According to ML-r2SCAN+U, Ni3Fe2CrO7F (Imma) has a conduction-band effective mass of 8.6 m0.
According to ML-r2SCAN+U, SrY2MgFe2Ag2O12 (C2) has a conduction-band effective mass of 1.55 m0.